Task: estimate the ML-HSE06 hybrid DFT result for cobalt at the germanium position (CoGe) in CdGeN2 (No. 122) (remark: further charges may be stable).
Answer: (+1/0) CTL above the VBM 0.8 eV

Task: estimate the ML-r2SCAN meta-GGA result for Al4Ge12Sr3Y (No. 150) (remark: without LO-TO splitting).
Answer: highest Γ-point phonon frequency 325 cm-1

Task: estimate the ML model of the study of adsorption in HSE06 (starting from r2SCAN's structures) result for the (0001) surface of HfB2 (P6/mmm).
Answer: CO adsorption energy (HSE06) -2.8 eV

Q: What does ML-r2SCAN+rVV10 with HSE06 band edges give for trigonal hafnium disulfide (0001) covered by cubic ruthenium monosilicide (100)?
A: The E_v(film) - E_v(substrate) is 1.2 eV.